Approximate values from a learned model for known or invented materials

* Al3Zn2Cu2HIr3 in P4mm: ML-r2SCAN ħω_p (intraband, unscreened) 5.1 eV
* intermetallic Y5ScCu6 in Cmmm: ML-r2SCAN ε″ (interband, 5 eV) 8.1
* thorium nickel germanide (ThNiGe3) in P2/m: ML-r2SCAN reflectance trough wavelength 465 nm
* YSbSe3 in P21/m, Mg-for-Y substitution: ML-DD-RSH-CAM (remark: further charges may be stable) (-1/0) thermodynamic transition level below the conduction band edge 1.4 eV
* Sr3Y2Bi4 in C2/m: ML-r2SCAN+rVV10 F_vib(600 K) -254 meV per atom
* lead tin selenide (PbSnSe) in Pnma: ML-r2SCAN+rVV10 total magnetic moment per atom 0.00 Bohr magnetons per atom
* Yb6NpCo2Si8Pd4 in P-1: ML-r2SCAN elastic stiffness C12 60 GPa
* yttrium manganese molybdenum nitride (Y2MnMoN3) in Cm: ML-r2SCAN real part of the dielectric constant at a wavelength of 633 nm 6
* Ti2SeS2 in C2/m: ML-r2SCAN plasma frequency along the direction where it is lowest 1.9 eV
* LaTiMnVO6 in P21: ML-r2SCAN atomic volume 11 Å³ per atom
* AgGaGeO4 in R3c, neutral O vacancy, O-rich: ML-r2SCAN change in total magnetic moment 0.0 μ_B
* intermetallic Hf7MnFe16Co8 in Fm-3m: ML-r2SCAN modulus of elasticity in tension 200 GPa
* intermetallic HfTa4Nb6W in P3m1: ML-r2SCAN density of states at the Fermi level 1.2 per eV per atom
* hafnium manganese carbide (Hf3MnC4) in R-3m: ML-r2SCAN Poisson's ratio (μ) 0.19
* GaMgOAs in Pca21, O-on-As antisite: ML-HSE06 (remark: further charges may be stable) (0/+1) thermodynamic transition level below the conduction band edge 0.8 eV
* TiTl2Ge3O9 in Cmm2: ML-r2SCAN lattice contribution to the permittivity ε_latt 20